ML-r²SCAN predicts that RhGa/c-BN(001) has a γ_int of 4.56 J/m2. ML-r²SCAN predicts that Ru2B3/GaAs(110) has a γ_int of 1.30 J/m2. ML-r²SCAN predicts that Hf2Au on diamond(110) has a γ_int of 2.85 J/m2. ML-r²SCAN predicts that Zr2Rh/AlGaN2(000-1) has a γ_int of -1.09 J/m2.